Machine-learning estimates, not calculations

Q: What does estimated r2SCAN+rVV10 give for a face-centered cubic Rh (111)/orthorhombic BaPd (010) junction?
A: The interfacial work of separation is 2.04 J m-2.

Task: estimate the estimated r2SCAN+rVV10 result for a monoclinic SrAl4O7 (100)/monoclinic Al2O3 (100) junction.
Answer: interfacial work of separation 0.79 J m-2

Q: What does estimated r2SCAN+rVV10 give for C2/m AlNbO4(001) on P21/m ZrSe3(101)?
A: The interfacial work of separation is 0.29 J m-2.

Task: estimate the estimated r2SCAN+rVV10 result for an orthorhombic Pd2B (010)/orthorhombic BaAg2 (011) junction.
Answer: interfacial work of separation 2.05 J m-2

Task: estimate the estimated r2SCAN+rVV10 result for an orthorhombic Ag3Sn (021)/tetragonal Mo2N (101) junction.
Answer: interfacial work of separation 3.32 J m-2

Task: estimate the estimated r2SCAN+rVV10 result for a hexagonal ScB2 (0001)/rhombohedral NdAlO3 (0001) junction (remark: this method failed a lab check: work of separation).
Answer: interfacial work of separation 2.3 J m-2

Task: estimate the estimated r2SCAN+rVV10 result for a cubic GeTe (111)/cubic InAs (111)A junction.
Answer: interfacial work of separation 0.86 J m-2

Q: What does estimated r2SCAN+rVV10 give for a cubic YP (100)/tetragonal AgAuF4 (110) junction (remark: this method failed a lab check: work of separation)?
A: The interfacial work of separation is 1.57 J m-2.

Task: estimate the estimated r2SCAN+rVV10 result for a tetragonal SnO (001)/orthorhombic perovskite CaMnO3 (010) junction.
Answer: interfacial work of separation 0.86 J m-2

Task: estimate the estimated r2SCAN+rVV10 result for a cubic BaTe (100)/monoclinic InTaO4 (010) junction.
Answer: interfacial work of separation 1.34 J m-2

Task: estimate the estimated r2SCAN+rVV10 result for a cubic ZnSe (111)B/cubic Na2S (111) junction.
Answer: interfacial work of separation 0.9 J m-2

Task: estimate the estimated r2SCAN+rVV10 result for a tetragonal MoO2 (101)/Cu3Au-type HfIr3 (111) junction.
Answer: interfacial work of separation 3.33 J m-2

Task: estimate the estimated r2SCAN+rVV10 result for a cubic GaN (110)/cubic BaSe (100) junction.
Answer: interfacial work of separation 1.26 J m-2

Task: estimate the estimated r2SCAN+rVV10 result for C2/m CuAl(001) on Fddd RuAl2(001) (remark: this method failed a lab check: work of separation).
Answer: interfacial work of separation 2.78 J m-2

Q: What does estimated r2SCAN+rVV10 give for P63/mmc Be(0001) on R-3m Bi3Se4(0001)?
A: The interfacial work of separation is 0.35 J m-2.

Task: estimate the estimated r2SCAN+rVV10 result for I4/mcm Ta2Ni(110) on I4/mmm Li2CN2(101) (remark: this method failed a lab check: work of separation).
Answer: interfacial work of separation 1.3 J m-2